A machine-learned model estimated all of the following values to approximate the stated functional; they are not calculations or measurements. Some random noise has been added.

The surrogate r2SCAN number for the bulk-to-interface transfer energy (dopant energy at the best interface site minus that in the semiconductor) of the Ta2Ni/Si(001) heterointerface hosting Zn at a site normally held by Si (remark: an idealized interface) is -1.97 eV.
According to surrogate HSE06, the incremental binding energy (separate cluster and interstitial minus the combined complex, all neutral) for the Mo_i defect attached to the vacancy-centred S4V cluster in germanium equals 2.0 eV.
For the interfacial work of separation (both surfaces relaxed, impurity retained by the one that binds it more strongly) of Cu(111) on B-ended aluminium diboride-type ZrB2(0001) with Cr at a coverage of 0.58 ML where the two meet (remark: not checked against measurements), surrogate r2SCAN yields 3.44 J/m2.
If you need the best-site segregation energy for the Mn_i defect at the interface of V3B2 on Si(111) (remark: an idealized interface), surrogate r2SCAN gives -3.6 eV.
The predicted relaxed separation work (lower of the values for leaving the impurity on the film or on the substrate) for the In(101)/tetragonal zirconia-type HfO2(001) interface after the addition of 0.86 ML of H (remark: not checked against measurements), using surrogate r2SCAN, is 0.0 J/m².
Method: surrogate r2SCAN+rVV10; property: interfacial work of separation; structure: a layer of Co(0001) on a substrate of Al-ended LiAlO2(101) (γ-LiAlO2 structure) with an amount of Al equivalent to 0.25 ML sandwiched between them (remark: this method failed a lab check: a work of adhesion's change between two substrates); value: 2.25 J/m2.
System: Si on a host lattice site in the interfacial region of Nb/Ge(111) (remark: an idealized interface); functional: surrogate r2SCAN; segregation energy (negative when the best interface site is more stable than a site inside the semiconductor): about -0.28 eV.
In the surrogate HSE06 description of SiGe, ordered as zinc blende (the real alloy is random) with the Cr_i defect sitting right next to an interstitial Fe atom, the binding energy (drop in energy from two distant neutral defects to one neutral pair) is about 0.93 eV.
With surrogate HSE06, the total cluster binding energy for a complex of one vacancy and two Sb and one Ga on adjoining lattice sites in silicon (remark: all defects neutral) is 4.7 eV.
According to surrogate r2SCAN, the interface segregation energy (lowest-energy interface site minus semiconductor bulk site) for an interstitial Pd atom sitting between the Zr2Si film and the Si(111) surface (remark: an idealized interface) equals -1.7 eV.
Entry for one Fe atom in place of a host Sn atom next to substitutional N on the O site in litharge-type SnO: surrogate HSE06 pairing energy (isolated neutral defects minus neutral pair, positive if bound) = about 0.76 eV.
Checked the surrogate r2SCAN work of adhesion (energy per area to part the interface into relaxed surfaces, leaving the impurity where the energy is lower) for Sn(100) on Al2O3(100) (β-gallia structure) with Ti at an areal density of 8.2 nm^-2 between them (remark: not checked against measurements) and got 0.26 J/m2.
In the surrogate r2SCAN+rVV10 description of the Os(0001)/Ni2Si(210) (Co2Si structure) stack with N at a dose of 8.1e14 cm^-2 between the layers (remark: this method has passed no lab check, and failed one on pairs that react), the interfacial work of separation (both surfaces relaxed, impurity retained by the one that binds it more strongly) is 2.5 J/m².
Based on surrogate r2SCAN, the bulk-to-interface transfer energy (dopant energy at the best interface site minus that in the semiconductor) for a substitutional Zn atom at the interface between ErZn12 and SiGe(110) (remark: an idealized interface) is estimated at -1.2 eV.
Method: surrogate r2SCAN; property: work of adhesion (energy per area to part the interface into relaxed surfaces, leaving the impurity where the energy is lower); structure: RuAl(110) deposited over 13.3 Cl atoms per square nanometre on IrO2(110) (rutile structure) (remark: not checked against measurements); value: about 1.5 J/m2.
